Estimates for ideal, clean interfaces

## scheelite-type CaZnF4(112) deposited on cubic GaP(111)B
estimated r²SCAN+rVV10 results
work of separation: 0.82 J/m²

## cubic ZrRu(100) deposited on tetragonal Zr3GeO8(001)
estimated r²SCAN+rVV10 results
remark: this method failed a lab check: work of separation
work of separation: 3.95 J/m²

## Fd-3m Ge(111) on Fm-3m Li2Te(111)
estimated r²SCAN+rVV10 results
work of separation: 0.65 J/m²

## P21/c MoO2(10-1) on P42/mnm SnO2(101)
estimated r²SCAN+rVV10 results
remark: this method failed a lab check: work of separation
work of separation: 3.49 J/m²